Machine-learning estimates, not calculations

TiSi2 (space group Fddd), vacancy-assisted C on Ti sites (with V_Ti), C54 by ML-predicted r2SCAN => migration barrier 3.48 eV
BeO, Sc_Be-V_Be pair in charge state -1, wurtzite by surrogate r2SCAN => migration barrier 2.36 eV
wurtzite AlN, nearest-neighbor pair of an extra, interstitial nickel atom and titanium substituting for aluminum by ML-predicted HSE06 => binding energy of the pair in charge state +3 -1.28 eV
CdTe, -2 state of the Ca_Cd-V_Cd pair, zinc-blende by ML-r2SCAN => migration barrier 1.29 eV
hexagonal La2O3, Cl_O-W_La complex by ML-predicted HSE06 => complex binding energy, Cl_O(+1) + W_La(+1) → Cl_O–W_La(+2) 0.48 eV
wurtzite GaN, Cd on Ga's site next to Te on N's site by ML-estimated HSE06 (remark: shallow levels aren't counted) => +3/+2 level relative to the VBM 0.07 eV
WS2 (space group P63/mmc), interstitial Ta diffusion, bulk 2H, charge 0 by ML-r2SCAN => migration enthalpy 1.59 eV
litharge-type SnO, complex of Ga at a Sn site and Si replacing an O atom by surrogate HSE06 => energy gain upon Ga_Sn(-1) + Si_O(+4) → Ga_Sn–Si_O(+3) 2.09 eV
β-Ga2O3 (space group C2/m), complex of As on the O site and a C_O substitution by ML-HSE06 (remark: shallow levels aren't counted) => (+3/+1) level measured from the valence band maximum 2.34 eV
WSe2, interstitial Ga atom carrying total charge 0, bulk 2H by surrogate r2SCAN => long-range migration barrier 1.34 eV
C (space group Fd-3m), Br-on-C substitution adjacent to a single Ge atom replacing C by surrogate HSE06 => binding energy at E_F = mid-gap -0.23 eV
cubic ZnTe, Sc on the Zn site paired with a vacant Zn site by surrogate HSE06 (remark: shallow levels aren't counted) => (0/-1) level measured from the valence band maximum 0.21 eV
BN, +3 state of interstitial Nb, hexagonal by ML-r2SCAN => hopping barrier for long-range diffusion 0.79 eV
rutile SnO2 (space group P42/mnm), Br on O's site next to a vacancy of Sn by ML-predicted HSE06 => energy gain upon Br_O(+1) + v_Sn(0) → Br_O–v_Sn(+1) 3.24 eV
c-In2O3, C at an O site next to interstitial O by ML-predicted HSE06 (remark: shallow levels aren't counted) => ε(+5/+4) referenced to the valence band edge 0.57 eV
rutile GeO2 (space group P42/mnm), F on O's site next to interstitial K by ML-predicted HSE06 (remark: shallow levels aren't counted) => position of the +2/0 level above the VBM 3.64 eV
zinc-blende SiGe, complex of Pd in place of one Si atom and a N_i interstitial, an ordered alloy by estimated HSE06 (remark: shallow levels aren't counted) => (+1/0) level measured from the valence band maximum 0.08 eV
monoclinic HfO2, substitutional tin on the hafnium site adjacent to interstitial vanadium by ML-predicted HSE (remark: shallow levels aren't counted) => (−/2−) charge transition level above the VBM 4.71 eV
anatase TiO2, 1NN complex of a vacancy left by a missing Ti atom with Ti on the O sublattice by surrogate HSE06 => binding energy evaluated at the host's own trapped hole's level 1.92 eV
diamond-cubic Ge, S on the Ge site next to an extra, interstitial Cl atom by surrogate HSE06 => binding energy of the neutral pair 1.64 eV
hafnon, HfSiO4, In in place of one Si atom next to substitutional K on the Si sublattice by ML-HSE06 (remark: shallow levels aren't counted) => (0/-1) level measured from the valence band maximum 1.73 eV
α-quartz SiO2, B_Si-Sb_Si pair by ML-predicted HSE06 => energy gain upon B_Si(-1) + Sb_Si(-1) → B_Si–Sb_Si(-2) -0.25 eV
4H-SiC (space group P63mc), first-neighbour pair formed by one Ge atom in place of a host C atom and Mg on the Si sublattice by ML-estimated HSE06 => association energy for Ge_C(+1) + Mg_Si(+1) → Ge_C–Mg_Si(+2) 1.43 eV
alpha-Al2O3, Ga-on-Al substitution next to Fe substituting for Al by surrogate HSE06 => defect-pair binding energy for Fe_Al(-2) + Ga_Al(-2) → Fe_Al–Ga_Al(-4) -0.99 eV